Machine-learning estimates, not calculations

ML-r2SCAN+rVV10 run on trigonal Ag2F (10-10) grown on rutile-type RuO2 (100) finished: work of separation = 1.06 J/m2
ML-r2SCAN+rVV10 run on cubic YPt3 (110) grown on orthorhombic KO (110) (remark: this method failed a lab check: work of separation) finished: work of separation = 1.18 J/m2
ML-r2SCAN+rVV10 run on P63/mmc V2GaC(0001) on P-6m2 WC(10-11) finished: work of separation = 5.16 J/m2
ML-r2SCAN+rVV10 run on C2/m CoGe(100) on Fm-3m Rh(100) finished: work of separation = 3.94 J/m2
ML-r2SCAN+rVV10 run on hexagonal TaSi2 (10-10) grown on monoclinic HfSe3 (001) (remark: this method failed a lab check: work of separation) finished: work of separation = 1.68 J/m2
ML-r2SCAN+rVV10 run on I41/amd YSi2(103) on P63/mmc Pm(0001) finished: work of separation = 2.31 J/m2
ML-r2SCAN+rVV10 run on Pm-3m CoAl(100) on P212121 BeO2H2(001) (remark: this method failed a lab check: work of separation) finished: work of separation = 1.12 J/m2
ML-r2SCAN+rVV10 run on cubic BeS (110) grown on orthorhombic P2O5 (100) finished: work of separation = 0.47 J/m2
ML-r2SCAN+rVV10 run on cubic K2Se (110) grown on orthorhombic GaO2H (100) finished: work of separation = 0.53 J/m2
ML-r2SCAN+rVV10 run on hexagonal Hf5Ge3 (10-11) grown on tetragonal Th2N2Te (103) (remark: this method failed a lab check: work of separation) finished: work of separation = 1.9 J/m2
ML-r2SCAN+rVV10 run on cubic HfW2 (100) grown on rhombohedral Bi3Se4 (0001) finished: work of separation = 3.38 J/m2
ML-r2SCAN+rVV10 run on C15 PrPt2 (111) grown on oP10-CrB4 (001) finished: work of separation = 3.71 J/m2